Predictions of a model fitted to DFT for materials that may not exist (not calculations):

We ran ML-r²SCAN+rVV10 on the Cu2SiSe3(010)/BAs(110) interface (remark: this method failed a lab check) and found that its W_sep is 1.11 J/m^2.

We ran ML-r²SCAN+rVV10 on I4/mmm Ca4Bi2O(001) on I41/amd ZrSiO4(110) (remark: this method failed a lab check) and found that its W_sep is 0.57 J/m^2.

When the Ti2InN(0001)/Te(10-10) interface is calculated with ML-r²SCAN+rVV10 (remark: this method failed a lab check), the W_sep is 3.47 J/m^2.

When the B6As(10-11)/AlTi4N3(0001) interface is calculated with ML-r²SCAN+rVV10 (remark: this method failed a lab check), the W_sep is 4.98 J/m^2.

When the TiN(100)/InGaSb2(100) [zincblende (110)] interface is calculated with ML-r²SCAN+rVV10 (remark: this method failed a lab check), the W_sep is 0.74 J/m^2.

We ran ML-r²SCAN+rVV10 on P63/mmc LaSeF(10-10) on I4/m Ga2Te5(101), fit 2 (remark: this method failed a lab check) and found that its W_sep is 0.43 J/m^2.

When Pm-3m YPt3(110) on P63mc GaN(0001)A is calculated with ML-r²SCAN+rVV10 (remark: this method failed a lab check), the W_sep is 3.16 J/m^2.

When the PbZrO3(001)/InAs(110) interface is calculated with ML-r²SCAN+rVV10 (remark: this method failed a lab check), the W_sep is 0.67 J/m^2.